Predictions of a model fitted to DFT for materials that may not exist (not first-principles results).

a-Sc0.83Zr0.17Ox / ML-r²SCAN+rVV10 (remark: a learned potential made the glass) / energy of formation ΔEf -3.76 eV atom⁻¹